Approximate values from a learned model (not calculations).

With ML-r2SCAN+U, we obtain for Ba9 Na3 O20 Pb1 Ta3 (R-3c, no. 167) (remark: without LO-TO splitting) a highest zone-center phonon frequency of 734 cm⁻¹.
Calculations on Sn(100) on MgCO3(10−14) (calcite structure) with ML-r2SCAN+rVV10 with HSE06 band edges yield an electron barrier of 2.70 eV.
With ML-r2SCAN+rVV10, we obtain for Ag3 Al2 In1 Se6 (I-4, no. 82) a formation energy of -0.64 eV per atom.
Calculations on the trirutile MgTa$_{2}$O$_{6}$ (100)/MgBeSe$_{2}$ (001) (P-4m2) [zincblende (100)] heterointerface with ML-r2SCAN+rVV10 with HSE06 band edges yield a valence offset (film less substrate) of -3.17 eV.